Approximate values from a learned model for real and hypothetical materials.

[ML-r2SCAN+rVV10] monolayer InSe contacted by CoSi2(110): unrelaxed work of adhesion = 0.61 J/m^2
[ML-r2SCAN+rVV10] CsAsO2Se(001) surface (P-1, No. 2), from the bulk band edges: valence band maximum below the vacuum level = 5.43 eV
[ML-HSE06] NiBiSb (P213): predicted electronic band gap = 0.00 eV
[ML-r2SCAN+rVV10] a-Si0.7Zn0.22Al0.08O1.74 (remark: a learned potential made the glass): E-modulus = 65 GPa
[ML-r2SCAN+rVV10 with HSE06 band edges] MgHfSe3 (P6322, No. 182), missing magnesium atom (remark: further charges may be stable): donor level (+1/0) above Ev = 0.12 eV
[ML-r2SCAN] BaMgMo3O8(20-23) surface (P63mc, No. 186): γ_surf = 1.10 J/m^2
[an ML model of a dielectric-dependent hybrid + spin-orbit coupling] junction between AgTaO3 and La0.5Bi0.5Lu0.5Y0.5O3, (001) orientation, at the in-plane lattice constant of KNbO3 (remark: this method failed a lab check): valence-band edge of AgTaO3 above that of La0.5Bi0.5Lu0.5Y0.5O3 = -0.45 eV
[ML-r2SCAN+D4] Rb7XeI8Cl2 (Pbcn, No. 60) (remark: without LO-TO splitting): highest Γ-point phonon frequency = 184 cm⁻¹
[ML-r2SCAN] ErAuSn (F-43m): static dielectric constant = 20.0
[ML-r2SCAN] interface between NiW and a-HfO2 (remark: a learned potential made the glass; this method failed a lab check): metal gate effective work function = 4.11 eV
[ML-r2SCAN+rVV10] Sm2O2Se(01-11) on top of BaCu2O2(001) (remark: this method failed a lab check): work of separation = 1.08 J/m^2
[ML-r2SCAN] BaZnPdTiO6 (P-1), (201) surface: valence band maximum below the vacuum level = 5.50 eV
[ML-r2SCAN] HoCuO2 (R-3m, No. 166), neutral missing holmium atom, at the Ho-rich extreme: E_form = 11.52 eV
[ML-HSE06 + spin-orbit coupling] junction between InAs and MgS0.5625Te0.4375, (001) orientation, at the in-plane lattice constant of GaSb (remark: this method failed a lab check): conduction-band edge of MgS0.5625Te0.4375 above that of InAs = 1.61 eV
[ML-r2SCAN] Y3Hf2N6 (I4/mmm, No. 139): predicted electronic band gap = 0.00 eV
[ML-r2SCAN] AgFe2Se3 (Cmce), at 300 K: κL (isotopically pure) = 0.88 W/m·K